Surrogate-model predictions for materials that may not exist:

formula; space group; system; theory; result
PrZr2CoNiO8; R32; for T = 300 K; ML-r2SCAN+U; monoisotopic lattice thermal conductivity 3.5 W m-1 K-1
BaCaNdSmO5; P4/mbm; for T = 300 K; ML-r²SCAN; monoisotopic lattice thermal conductivity 2.25 W m-1 K-1
Sr3Zn3Si2O10; P6_3mc; for T = 300 K; ML-r²SCAN; monoisotopic lattice thermal conductivity 1.43 W m-1 K-1
Cs2LiBiS3; P2_13; temperature: 300; ML-r²SCAN; isotropic average of the lattice thermal conductivity tensor at room temperature without isotopic disorder (phonon Boltzmann equation, r2SCAN meta-GGA) 0.36 W m-1 K-1
Na2YBiTeS3; I222; temperature: 300; ML-r²SCAN; isotropic average of the lattice thermal conductivity tensor at room temperature without isotopic disorder (phonon Boltzmann equation, r2SCAN meta-GGA) 1.29 W m-1 K-1
S13P9; P2/m; temperature: 300; ML-r²SCAN; isotropic average of the lattice thermal conductivity tensor at room temperature without isotopic disorder (phonon Boltzmann equation, r2SCAN meta-GGA) 1.58 W m-1 K-1
CaI2; P4_2/mnm; for T = 300 K; ML-r2SCAN+rVV10; monoisotopic lattice thermal conductivity 1.50 W m-1 K-1
SnSi3S4; Pm; at 300 K; ML-r2SCAN+rVV10; monoisotopic lattice thermal conductivity 4.4 W m-1 K-1